Values estimated by a neural network for possibly hypothetical materials (not calculations):

formula & functional & remark & metal gate effective work function [eV] \\
\hline
a-SiO₂ with a SbZr metal gate & ML-r²SCAN & a learned potential made the glass; this method failed a lab check & 4.21 \\
a-HfO₂ with a crystalline Hf₃Al metal gate, with 2 interfacial O atoms per nm² & ML-r²SCAN & a learned potential made the glass; this method failed a lab check & 3.58 \\
a-ZrO₂ with a Be₃Sn metal gate & ML-r²SCAN & a learned potential made the glass; this method failed a lab check & 3.65 \\
a-HfSiO₄ with a crystalline Zr₃WC₄ metal gate, with 7 interfacial O atoms per nm² & ML-r²SCAN & a learned potential made the glass; this method failed a lab check & 4.15 \\
a-SiO₂ with a crystalline Nb₃ZrN₄ metal gate & ML-r²SCAN & a learned potential made the glass; this method failed a lab check & 4.09 \\
a-Al₂O₃ with a Si₃Pt metal gate & ML-r²SCAN & a learned potential made the glass; this method failed a lab check & 4.08 \\
a-Al₂O₃ with a TaW metal gate, with 7 interfacial O atoms per nm² & ML-r²SCAN & a learned potential made the glass; this method failed a lab check & 4.55 \\
a-HfO₂ with a Be₃Co metal gate & ML-r²SCAN & a learned potential made the glass; this method failed a lab check & 3.57 \\
a-Al₂O₃ with a LaTa metal gate, with 2 interfacial O atoms per nm² & ML-r²SCAN & a learned potential made the glass; this method failed a lab check & 3.26 \\
MoTi on amorphous HfSiO4 & ML-r²SCAN & a learned potential made the glass; this method failed a lab check & 4.02 \\
crystalline Cu3Pd on amorphous HfO2 & ML-r²SCAN & a learned potential made the glass; this method failed a lab check & 4.61 \\
a-HfO₂ with a crystalline CdZrN₂ metal gate & ML-r²SCAN & a learned potential made the glass; this method failed a lab check & 4.02 \\